Approximate values from a learned model for known or invented materials (not first-principles results):

With ML-r²SCAN, we obtain for Ca3Au2Sn in P4/mmm a reflectivity at 633 nm of 71 %.
Calculations on Ca2Pt2ZnAl in Ibam, No. 72 with ML-r²SCAN yield a reflectivity at 633 nm of 67 %.
Calculations on Fe2PbAl2 in P4/mbm, No. 127 with ML-r²SCAN yield a reflectivity at 633 nm of 58 %.
With ML-r²SCAN, we obtain for Hf2Ge3 in C2/m, No. 12 a reflectivity at 633 nm of 54 %.